Predictions of a model fitted to DFT for materials that may not exist:

With ML-HSE06 + SOC, we obtain for the Ge0.9375Si0.0625/Sn0.03125Si0.96875 interface, pseudomorphic on Si(001) (remark: this method failed a lab check) an electron barrier from the first layer into the second of -0.4 eV. Calculations on ZnS0.1875Se0.8125/Zn0.75Mg0.25Se on Zn0.875Mg0.125Se(110) with ML-HSE06 + SOC (remark: this method failed a lab check) yield an electron barrier from the first layer into the second of 0.1 eV.